Output of a DFT surrogate for known or invented materials:

ML-r2SCAN run on Ba4Ta4Sn3I2O16 [P2] finished: high-frequency dielectric constant = 5.01
ML-HSE06 run on BaSrY2S5 [P21/m] finished: high-frequency dielectric constant = 5.06
ML-r2SCAN run on MgZn₃Se₄ [#215] finished: high-frequency dielectric constant = 5.76
ML-r2SCAN run on Ba2Hf3O8 [C2/m] finished: r2SCAN electronic dielectric constant = 3.62
ML-HSE06 run on Ba4CaMn2WO12 [R3m] finished: high-frequency dielectric constant = 4.28
ML-r2SCAN run on RbK₂InSb₂ [#72] finished: r2SCAN electronic dielectric constant = 6.85
ML-r2SCAN run on SrScZrTaO4N2 [P21] finished: r2SCAN electronic dielectric constant = 5.79
ML-HSE06 run on CdNbO₃ [#2] finished: high-frequency dielectric constant = 5.52
ML-r2SCAN run on (AsS₂)₈(PClF₅)(PF₆)₇ [#38] finished: r2SCAN electronic dielectric constant = 2.59
ML-r2SCAN run on K₂P₄Pb₂S₂₁ [#139] finished: r2SCAN electronic dielectric constant = 4.91
ML-r2SCAN run on HgMgSeS [#24] finished: r2SCAN electronic dielectric constant = 6.17
ML-HSE06 run on Ba₂Mg₃O₅ [#36] finished: high-frequency dielectric constant = 3.29